Crystal; Symmetry; Theory; Effective hole mass [m0]
SrY2S4; Pnma; ML-r²SCAN; 0.97
K2Zn2Si2O7; P-3m1; ML-r²SCAN; 3.02
PbPdTeO6; P-31c; ML-r²SCAN; 1.54
NaInGeSiAs4; I-4; ML-r²SCAN+rVV10; 0.39